Machine-learning estimates for possibly hypothetical materials.

FrBr (I4mm) by ML-r2SCAN+rVV10 and r2SCAN → electron Frohlich coupling 3.34